Machine-learning estimates, not calculations

Crystal	Method	Remark	Interface separation energy [J/m2]
cubic Fe (100)/hexagonal BaAg5 (0001) stack	ML-estimated r2SCAN+rVV10	-	2.02
tetragonal PdHg (110)/orthorhombic Ag3Sn (001) stack	ML-estimated r2SCAN+rVV10	-	1.72
monoclinic Pt5Se4 (001)/orthorhombic In4Te3 (010) stack	ML-estimated r2SCAN+rVV10	this method failed a lab check: work of separation	0.55
bcc Ta (110)/anti-PbCl2-type Cs2S (100) stack	ML-estimated r2SCAN+rVV10	this method failed a lab check: work of separation	0.43